Estimates, from a fitted model

Columns: ML-estimated volume per atom [Å³]; ML-estimated formation enthalpy [eV/at.]
NbNp2BO8, 12.33, -3.2
U2P2O11, 15.37, -2.9
Yb0.92U0.08TiSi, 19.93, -0.64
ThCu2As2, 19.38, -0.74
monoclinic UAg2As2H2CO8 (P21/c, no. 14), 13.43, -1.5
U5O4F22, 16.20, -3.4
ULiNa2K3O6, 15.92, -2.4
triclinic Lu4AcBa7 (P-1, no. 2), 47.8, -0.05